compound & method & remark & electron barrier from InAs$_{0.25}$P$_{0.75}$ into In$_{0.6875}$Al$_{0.3125}$P [eV] \\
\hline
InAs$_{1-x}$P$_{x}$ (x = 0.75)/In$_{x}$Al$_{1-x}$P (x = 0.6875) interface, coherently strained to (110)-oriented GaAs & ML-HSE06 + SOC & this method failed a lab check & 0.5 \\